compound  symmetry  system  method  remark  result
F6MgNaTl  P-31c, #163  -  ML-r²SCAN+U  without LO-TO splitting  maximum zone-center phonon frequency (no LO-TO splitting) 517 1/cm
Sr2InRh3O8  R3m  -  ML-DFT-r2SCAN  -  effective mass of electrons 1.2 mₑ
Bi12In19IrO48 (001) surface  P1, #1  from the bulk band edges  ML-DFT-r2SCAN  -  ionization potential (IP) 4.5 eV
takedaite (B2Ca3O6)  -  T = 300 K  ML-DFT-r2SCAN  -  lattice thermal conductivity κl in the absence of isotopic disorder 2.0 W/m·K
CoH6LiRb2  P-3m1, #164  -  ML-DFT-HSE06  -  estimated electronic band gap 4.5 eV
NbRu2Zr (210) surface  Fm-3m, #225  -  ML-r²SCAN+rVV10  -  E_vac − EF 3.9 eV
titanium trialuminide (112)/hexagonal silicon nitride (0001)  -  -  ML-r²SCAN+rVV10  this method failed a lab check  W_sep 2.9 J m-2
Ca3Ag11  Immm  -  ML-DFT-r2SCAN  -  plasma energy ħω_p 5.2 eV
MgSiN2  Pna21  Ag on Si's site  ML-r²SCAN with HSE06 band edges  further charges may be stable  acceptor level (-1/0) above Ev 1.9 eV
Mg10(CN2)9BrCl  P2/m  -  ML-DFT-HSE06  -  estimated electronic band gap 4.4 eV
β-Ga2O3 (100) with a BeAu overlayer  -  -  ML-DFT-r2SCAN  -  energy per unit interface area -2.4 J m-2
TaOI3  C2  -  ML-r²SCAN and r²SCAN+rVV10  -  static relative permittivity 11